# Estimates from a network trained on simulations for known or invented materials (not calculations)

Task: estimate the ML-r2SCAN with HSE06 band edges result for Sr vacancy in SrBaZnP2 [Cmc21] (in the growth that favours it most) (remark: further charges may be stable).
Answer: formation energy with Fermi level in mid gap 2.4 eV

Task: estimate the ML model of the study of a defect (r2SCAN+rVV10, against HSE06's band edges) result for Co on Au's site in NaSr2AuBr8 [P63] (remark: further charges may be stable).
Answer: defect's formation energy in mid-gap, under the growth that favours it 0.7 eV

Task: estimate the ML-r2SCAN with HSE06 band edges result for antisite Ca on the Ba sublattice in orthorhombic Ba3Ca2B2O9 [Pnma] (at the allowed chemical potentials that minimize its formation energy) (remark: further charges may be stable).
Answer: formation energy with Fermi level in mid gap 0.4 eV

Task: estimate the ML-r2SCAN+rVV10 with HSE06 band edges result for S-site As in orthorhombic Li2Ge4S9 [Imm2] (at the allowed chemical potentials that minimize its formation energy) (remark: further charges may be stable).
Answer: formation energy with Fermi level in mid gap 1.2 eV

Q: What does ML-r2SCAN with HSE06 band edges give for Pr on In's site in In3GaP4 [P-43m] (in the growth that favours it most) (remark: further charges may be stable)?
A: The formation energy with Fermi level in mid gap is 2.1 eV.

Q: What does ML-r2SCAN with HSE06 band edges give for In on Ga's site in Ag2GaInS4 [I-4] (in the growth that favours it most) (remark: further charges may be stable)?
A: The formation energy with Fermi level in mid gap is 0.0 eV.

Q: What does ML-r2SCAN with HSE06 band edges give for Bi-site Pd in chekhovichite (Bi2Te2O5(TeO3)2) (at the allowed chemical potentials that minimize its formation energy) (remark: further charges may be stable)?
A: The formation energy with Fermi level in mid gap is 1.3 eV.

Q: What does an ML model of the study of a defect (r2SCAN, against HSE06's band edges) give for P-site Ir in tetragonal MgBeSi2P4 [I-4] (remark: further charges may be stable)?
A: The defect's formation energy in mid-gap, under the growth that favours it is 3.1 eV.